formula, space group, case, theory, vacuum work function [eV]
CaNiGa, P2₁/c, (010) slab, ML-DFT (r2SCAN), 3.41
Ta₁₃B₂, P4₂/mnm, (100) slab, ML-DFT-PBEsol, 4.17
LaPdAl₂, Cmcm, (001) slab, ML-DFT (r2SCAN), 3.92
MgSc5Se6, C2/m, (100) surface, ML-DFT (r2SCAN), 2.98
Lu₂AgMn, Fm3̄m, (331) slab, ML-DFT (r2SCAN), 3.42
BaCu4Cd, Cmmm, (010) surface, ML-DFT-PBEsol, 2.32
CsCo₄Sn₂Ge, P4/mmm, (110) slab, ML-r2SCAN+rVV10, 3.09
Ca₄La₃Zr₄N₁₀, P3̄m1, (0001) slab, ML-DFT (r2SCAN), 3.65
ordered Ba₀.₅Ca₀.₅Mg₅, Pmmm, (013) slab, ML-DFT (r2SCAN), 3.31
La₂CaSb₄, P4̄m2, (112) slab, ML-r2SCAN+rVV10, 3.98
Ho₂ScOsB₈, Pmc2₁, (010) slab, ML-DFT (r2SCAN), 4.08
CeIrSi₂, Cmcm, (001) slab, ML-DFT-PBEsol, 3.98